{"compound": "MnFeAsH", "space_group": "P4/nmm", "system": "(102) surface", "method": "ML-r2SCAN meta-GGA", "surface energy [J/m²]": 0.76}
{"compound": "rhombohedral Rh₃Y₂Ge(01-15) surface", "space_group": "R-3m", "method": "ML-r2SCAN meta-GGA", "surface energy [J/m²]": 1.59}
{"compound": "rhombohedral ZrSrN₂(10-110) surface", "space_group": "R-3m", "method": "ML-r2SCAN meta-GGA", "surface energy [J/m²]": 0.91}
{"compound": "orthorhombic ZnAgBSe₃(101) surface", "space_group": "I2₁2₁2₁", "method": "ML-r2SCAN+rVV10", "surface energy [J/m²]": 0.43}
{"compound": "orthorhombic Cu₆MgSc₅(110) surface", "space_group": "Immm", "method": "ML-GGA-PBEsol", "surface energy [J/m²]": 1.45}
{"compound": "V2TiN", "space_group": "P63/mmc", "system": "(0001) surface", "method": "ML-r2SCAN meta-GGA", "surface energy [J/m²]": 2.72}
{"compound": "cubic cadmium aluminum selenide(210) surface", "space_group": "Fd-3m", "method": "ML-r2SCAN+rVV10", "surface energy [J/m²]": 0.63}
{"compound": "NdTaO4", "space_group": "P2/c", "system": "(100) surface", "method": "ML-r2SCAN meta-GGA", "surface energy [J/m²]": 1.16}